formula  functional  n-SBH [eV]
KCl(001) (rock salt type) covered by Cd(0001)  ML-r²SCAN+rVV10 with HSE06 band edges  2.77
LiCl(001) (rock salt type) covered by Sn(100)  ML-r²SCAN+rVV10 with HSE06 band edges  4.02
BaO(110) (rock salt type) covered by CuAu(101)  ML-r²SCAN+rVV10 with HSE06 band edges  1.22
TiAl(101) on Y2Si2O7(111) (thortveitite structure)  ML-r²SCAN+rVV10 with HSE06 band edges  1.83